Machine-learning estimates, not calculations

Formula, Theory, Remark, Interface separation energy [J/m2]
BaZrO3 (110)/MnF2 (100) interface, surrogate r2SCAN+rVV10, -, 1.45
Fd-3m ScNi2(110) on Pm-3m SrTiO3(110), surrogate r2SCAN+rVV10, this method failed a lab check: work of separation, 1.94